Estimates, from a fitted model

Columns: ML-estimated thermal conductivity κ [W/(m K)]; ML-estimated Young's modulus [gigapascals]; ML-estimated linear thermal expansion coefficient [×10⁻⁶ K⁻¹]; ML-estimated Debye temperature [kelvin]; ML-estimated volume per atom [Å³/atom]
Ce10Rb3C4Cl21 | 0.92 40.9 19 210 26.8
VLi3Se4 | 2.07 14.8 23 170 25.7
PbTbSrS3F | 1.04 80 15 250 22.9
LiLu0.58Y0.42F4 (space group I4_1/a) | 4.26 95 13 380 11.79
Bi2CdSe4 | 0.78 46.1 14 170 27.9
Mo2CoSe4 | 2.29 104 13 260 18.22
AlLiS2 | 10.4 60 9 420 19.69
CsNb6PbCl18 | 1.33 37.2 22 200 24.1
CoPbF4 | 1.43 70 16 290 14.05
Zr0.8Ti0.2CoSb | 11.6 199 9 390 18.27
K3Y3BeS7 | 1.79 62 17 300 24.6
CsI0.3Br0.7 | 0.78 20.0 48 140 42.2
Lu3B5O12 | 8.9 270 6.2 620 9.51
BiTbO3 | 1.43 113 10 290 15.25
Mg0.075Zn0.925Se | 6.1 71 7.9 270 22.9
RuBaGe2O7 | 2.46 97 7.8 350 14.38
LiBr0.95Cl0.05 | 1.39 39.8 49 260 20.8
Be2CdTeO6 | 5.1 169 8 500 10.61
Ba3KBrO6 | 0.91 63 26 260 18.79
Bi2Rb3Br6Cl3 | 0.267 19.1 33 140 35.3
Cu12Sb4As13 | 17.4 92 14 260 18.56
NaGaCl4 | 1.10 15.0 27 180 27.2
Cd4Tl2LaB3O13 | 2.14 95 8 320 12.81
CoTmSb | 2.38 136 12 270 19.69
P2TiTe4 | 1.32 56 18 200 25.8
CrSb2O4 | 2.54 74 9 300 14.85
K3S2N2Cl3O4 | 1.03 17.6 37 200 21.0
Sn2Sr4Te9 | 0.63 34.4 18 160 35.0
Ag4InY2KTe7 | 0.446 43.1 17 170 29.7
Bi3AlO6 | 1.44 102 10 290 14.60
Al5DySr5O14 | 1.86 132 8 460 14.26
CrPd0.1Pt0.9As | 2.85 126 12 250 15.45